{"compound": "Ca2Al4Ga2O11", "space_group": "P3m1", "method": "ML-r2SCAN0", "remark": "without LO-TO splitting", "highest optical phonon frequency at Γ [cm-1]": 900}